Machine-learning estimates for possibly hypothetical materials (not first-principles results)

La2PbO4 [P2_1/c]
functional: ML-r2SCAN+rVV10
predicted band gap: 2.93 eV

Rb2CaSnO4 [P31m]
functional: ML-r2SCAN+rVV10
predicted band gap: 3.00 eV

LiNbTeO6 [R3]
functional: ML-GGA-PBEsol
predicted band gap: 2.41 eV

CsTlAl2Cl8 [R-3]
functional: ML-r2SCAN+rVV10
predicted band gap: 5.50 eV